Calculated results with some random noise added

## monoclinic ZrO2, niobium atom occupying a zirconium site beside a hafnium atom occupying a zirconium site
approximate HSE06 results
transition level above valence band (+1/0): 3.56 eV

## Ge (Fd-3m), migration of interstitial Mn, diamond-cubic, charge +2, unpaired electrons: 5
approximate r2SCAN results
migration enthalpy (in all three dimensions): 0.53 eV

## silicon, Se replacing a Si atom beside S in place of one Si atom
approximate HSE06 results
equilibrium binding energy at mid-gap: 1.94 eV

## monoclinic HfO2, Sn on the Hf site beside a C atom occupying an O site
approximate HSE06 results
remark: some electrons of C_O–Sn_Hf(-4) may be the host's own
E(-2/-4) − E_VBM: 5.37 eV

## GaN (P63mc), Mo migration by the interstitial mechanism, wurtzite, charge +2, unpaired electrons: 2
approximate r2SCAN results
migration barrier (within the (0 0 1) plane): 1.9 eV

## HfZrO4 (Pc), La on Hf's site next to Ti on Hf's site, an ordered alloy
approximate HSE06 results
remark: the host may rearrange around La_Hf–Ti_Hf(+1); the host may rearrange around La_Hf(+1)
binding energy (attraction positive) for La_Hf(+1) + Ti_Hf(0) → La_Hf–Ti_Hf(+1): -0.02 eV

## α-quartz SiO2, Ge on Si's site next to a vacancy of O
approximate HSE06 results
remark: the host may rearrange around Ge_Si–v_O(-2)
ε(-1/-2) above the valence band maximum: 7.66 eV

## crystalline InGaZnO4, with Ga and Zn ordered in rows, single H interstitial in the first coordination shell of one Ga atom in place of a host Zn atom
approximate HSE06 results
binding energy (positive if they attract) (Fermi level at mid-gap): -0.5 eV

## β-Ga2O3 (C2/m), N on the O sublattice and the In_Ga substitutional defect on neighbouring sites
approximate HSE06 results
binding energy (positive if they attract) (In_Ga(0) + N_O(0) → In_Ga–N_O(0)): -0.19 eV

## θ-Al2O3 (C2/m), nearest-neighbor pair of N on the O site and Hf replacing an Al atom
approximate HSE06 results
energy released by the reaction Hf_Al(+1) + N_O(0) → Hf_Al–N_O(+1): -0.1 eV

## 4H-SiC (P63mc), first-neighbour pair formed by Sc occupying one Si site and the Cl_C substitutional defect
approximate HSE06 results
transition level above valence band (-1/-2): 2.9 eV